Predictions of a model fitted to DFT for possibly hypothetical materials

With ML-r²SCAN+rVV10 with HSE06 band edges, we obtain for rhombohedral InSe(0001) covered by Tc(0001) (remark: this method failed a lab check) a Schottky barrier to the conduction band of 0.09 eV.

Calculations on InGaP2(100) [zincblende (110)] covered by Ti5Se4(100) with ML-r²SCAN+rVV10 with HSE06 band edges (remark: this method failed a lab check) yield a Schottky barrier to the conduction band of 0.81 eV.

Calculations on Fm-3m Ni(110) on C2/m In2Ge2O7(111) with ML-r²SCAN+rVV10 with HSE06 band edges (remark: this method failed a lab check) yield a Schottky barrier to the conduction band of 0.31 eV.

Calculations on GaPO4(0001) covered by hexagonal NbN(10-11) with ML-r²SCAN+rVV10 with HSE06 band edges (remark: this method failed a lab check) yield a Schottky barrier to the conduction band of 1.59 eV.

Calculations on delafossite AgTmO2(01-12) covered by YPt2(100) with ML-r²SCAN+rVV10 with HSE06 band edges (remark: this method failed a lab check; 4f levels left out) yield a Schottky barrier to the conduction band of 1.06 eV.

Calculations on AlF3(10-14) covered by LaBi(100) with ML-r²SCAN+rVV10 with HSE06 band edges (remark: this method failed a lab check) yield a Schottky barrier to the conduction band of 2.42 eV.

Calculations on tetragonal PbTiO3(100) covered by YH2(110) with ML-r²SCAN+rVV10 with HSE06 band edges (remark: this method failed a lab check) yield a Schottky barrier to the conduction band of 0.14 eV.

Calculations on Pbcn V2C(110) on Fm-3m ZnSe(100) with ML-r²SCAN+rVV10 with HSE06 band edges (remark: this method failed a lab check) yield a Schottky barrier to the conduction band of -0.25 eV.

Calculations on Pr2O2Te(101) covered by Al(111), coincidence cell 2 with ML-r²SCAN+rVV10 with HSE06 band edges (remark: this method failed a lab check; 4f levels left out) yield a Schottky barrier to the conduction band of 1.32 eV.

With ML-r²SCAN+rVV10 with HSE06 band edges, we obtain for Sb2Te2Se(0001) covered by ZrSi2(021) (remark: this method failed a lab check) a Schottky barrier to the conduction band of -0.10 eV.

With ML-r²SCAN+rVV10 with HSE06 band edges, we obtain for Li3As(0001) covered by SrPd5(11-21) (remark: this method failed a lab check) a Schottky barrier to the conduction band of 0.22 eV.

With ML-r²SCAN+rVV10 with HSE06 band edges, we obtain for InGaAs2(100) [zincblende (110)] covered by V3B2(100) (remark: this method failed a lab check) a Schottky barrier to the conduction band of 0.02 eV.